Estimated by a model fitted to DFT

ML-r2SCAN+rVV10 predicts that a film of W(110) on Ni2B(101) (CuAl2 structure) (remark: this method has passed no lab check, and failed one on pairs that react) has a work of separation W_sep of 5.1 J/m2.